Compound; Theory; Remark; Unrelaxed work of separation [J/m²]
Zr₃Fe on an a-SiO₂ substrate; ML-r2SCAN meta-GGA; a learned potential made the glass; 2.77